Machine-learning estimates, not calculations

monoclinic ZrO₂ (P2₁/c), migration of the tungsten interstitial, q = +3; ML-estimated r²SCAN; migration barrier 2.73 eV